Estimated by a model fitted to DFT

| crystal | space group | case | theory | remark | result |
|---|---|---|---|---|---|
| bixbyite In2O3 | Ia-3 | Be on In's site next to Te on O's site | ML-estimated hybrid DFT (HSE06) | - | E$_{bind}$ (positive if bound) for Be$_\text{In}^{-1}$ + Te$_\text{O}^{0}$ -> (Be$_\text{In}$-Te$_\text{O}$)$^{-1}$ 1.16 eV |
| alpha-alumina | - | Be–B complex (BeAl–BAl) | ML-predicted hybrid DFT (HSE06) | - | E$_{bind}$ (positive if bound) for B$_\text{Al}^{0}$ + Be$_\text{Al}^{0}$ -> (B$_\text{Al}$-Be$_\text{Al}$)$^{0}$ 0.67 eV |
| ferroelectric orthorhombic hafnium oxide | - | Li–vacancy complex (Li$_\text{i}$–V$_\text{Hf}$) | estimated hybrid DFT (HSE06) | - | E$_{bind}$ (positive if bound) for V$_\text{Hf}^{0}$ + Li$_\text{i}^{+1}$ -> (V$_\text{Hf}$-Li$_\text{i}$)$^{+1}$ 1.87 eV |
| 3C-SiC | F-43m | interstitial H next to interstitial Na | ML-predicted hybrid DFT (HSE06) | shallow levels aren't counted | E(+2/0) - E$_{VBM}$ 1.22 eV |
| zinc-blende SiGe | F-43m | Sb on Si's site next to interstitial F, an ordered alloy | surrogate hybrid DFT (HSE06) | - | E$_{bind}$ (positive if bound) for E$_{F}$ at midgap 0.41 eV |
| gallium antimonide | - | N–Be complex (N$_\text{i}$–Be$_\text{Ga}$) | ML-hybrid DFT (HSE06) | - | E$_{bind}$ (positive if bound) for Be$_\text{Ga}^{-1}$ + N$_\text{i}^{-1}$ -> (Be$_\text{Ga}$-N$_\text{i}$)$^{-2}$ 0.01 eV |
| monoclinic gallium oxide | - | Mo–F complex (MoGa–FO) | ML-predicted hybrid DFT (HSE06) | shallow levels aren't counted | E$_{CBM}$ - E(+4/+3) 3.22 eV |
| wurtzite AlN | P63mc | Fe on Al's site next to Ga on Al's site | ML-predicted hybrid DFT (HSE06) | shallow levels aren't counted | E(+1/0) - E$_{VBM}$ 0.44 eV |
| germanium | - | Li–Cu complex (Li$_\text{i}$–Cu$_\text{i}$) | ML-estimated hybrid DFT (HSE06) | - | E$_{bind}$ (positive if bound) for neutral pair from neutral constituents 0.08 eV |
| monoclinic ZrO2 | P21/c | Cl on O's site next to Nb on Zr's site | surrogate hybrid DFT (HSE06) | shallow levels aren't counted | E(0/-1) - E$_{VBM}$ 4.93 eV |
| rutile germanium dioxide | No. 136 | Co–vacancy complex (Co$_\text{i}$–V$_\text{O}$) | ML-hybrid DFT (HSE06) | - | E$_{bind}$ (positive if bound) for neutral pair from neutral constituents 1.17 eV |
| zinc-blende ZnS | F-43m | Si on S's site next to interstitial Mn | estimated hybrid DFT (HSE06) | shallow levels aren't counted | E(+3/+2) - E$_{VBM}$ 0.02 eV |
| scandium oxide | No. 206 | I hopping between interstitial positions, bixbyite, q = +1 | ML-predicted DFT (r2SCAN) | - | migration barrier 1.65 eV |
| A-type lanthanum oxide | - | P–Ga complex (PLa–GaO) | surrogate hybrid DFT (HSE06) | - | E$_{bind}$ (positive if bound) for Ga$_\text{O}^{-2}$ + P$_\text{La}^{-2}$ -> (Ga$_\text{O}$-P$_\text{La}$)$^{-4}$ 1.79 eV |
| HfZrO4 | Pc | F on O's site next to interstitial Zr, an ordered alloy | ML-hybrid DFT (HSE06) | - | E$_{bind}$ (positive if bound) for F$_\text{O}^{+1}$ + Zr$_\text{i}^{0}$ -> (F$_\text{O}$-Zr$_\text{i}$)$^{+1}$ 0.17 eV |
| gallium arsenide | - | Mg–Mg complex (MgGa–MgGa) | ML-hybrid DFT (HSE06) | shallow levels aren't counted | E(-1/-2) - E$_{VBM}$ 0.27 eV |